Surrogate-model predictions

We ran ML-HSE06 on Ti on Al's site next to interstitial Fe in wurtzite AlN in P63mc and found that its binding energy (positive if they attract) (Ti_Al(+1) + Fe_i(+2) → Ti_Al–Fe_i(+3)) is -1.12 eV.

When a Na interstitial defect paired with a B atom occupying a Si lattice site in β-silicon carbide is calculated with ML-HSE06, the binding energy (positive if they attract) (Fermi level at mid-gap) is 0.96 eV.

We ran ML-predicted HSE06 on a Lu atom occupying an Y lattice site paired with a Ge atom occupying an Y lattice site in cubic yttrium oxide in No. 206 (remark: shallow levels aren't counted) and found that its transition level below conduction band (+1/-1) is 1.98 eV.

We ran ML-estimated HSE06 on N$_{i}$ migration in GeO$_2$ (germanium dioxide) in No. 152 (α-quartz, q = +1) and found that its migration barrier is 1.6 eV.

When V$_{Zn}$-mediated La$_{Zn}$ diffusion in ZnSe (zinc selenide) in No. 216 (zinc-blende, q = -1) is calculated with ML-predicted r2SCAN, the migration barrier is 1.81 eV.

When a vanadium interstitial defect paired with a Co interstitial defect in C (carbon) in No. 227 is calculated with ML-predicted HSE06, the binding energy (positive if they attract) (Co_i(0) + vanadium_i(0) → Co_i–vanadium_i(0)) is 2.77 eV.

We ran ML-predicted HSE06 on a Ni interstitial defect paired with a Mg atom occupying an Al lattice site in alpha-alumina (remark: shallow levels aren't counted) and found that its transition level above valence band (+2/+1) is 1.36 eV.

When an O interstitial defect paired with a Li interstitial defect in cubic gallium arsenide is calculated with ML-predicted HSE06, the binding energy (positive if they attract) (Li_i(+1) + O_i(0) → Li_i–O_i(+1)) is 0.26 eV.

When a Re atom occupying a Si lattice site paired with a B atom occupying a Si lattice site in α-quartz silica is calculated with ML-estimated HSE06 (remark: shallow levels aren't counted), the transition level above valence band (+1/0) is 2.42 eV.

We ran ML-HSE06 on a Co interstitial defect paired with substitutional Sb in c-silicon (remark: shallow levels aren't counted) and found that its transition level above valence band (+2/+1) is 0.74 eV.

We ran surrogate r2SCAN on B$_{i}$ migration in ZrO$_2$ (zirconia) in No. 137 (tetragonal, q = +1) and found that its migration barrier is 1.26 eV.

We ran ML-predicted HSE06 on a La atom occupying a Si lattice site paired with a Hf atom occupying a Si lattice site in beta-silicon nitride in No. 176 (remark: shallow levels aren't counted) and found that its transition level above valence band (0/-1) is 1.36 eV.

When an In atom occupying a Hf lattice site paired with an As atom occupying an O lattice site in hafnon (hafnium silicate) is calculated with ML-predicted HSE06 (remark: shallow levels aren't counted), the transition level above valence band (+2/+1) is 2.13 eV.

We ran surrogate r2SCAN on V$_{Sc}$-mediated Y$_{Sc}$ diffusion in Sc$_2$O$_3$ (scandium oxide) in No. 206 (bixbyite, q = -3) and found that its migration barrier is 2.82 eV.

When Ge on La's site next to interstitial Na in hexagonal La2O3 in P-3m1 is calculated with ML-predicted HSE06, the binding energy (positive if they attract) (Ge_La(-3) + Na_i(+1) → Ge_La–Na_i(-2)) is 1 eV.

We ran surrogate HSE06 on Cd on B's site next to Cu on B's site in BN in F-43m and found that its binding energy (positive if they attract) (Cd_B(-1) + Cu_B(0) → Cd_B–Cu_B(-1)) is 0.78 eV.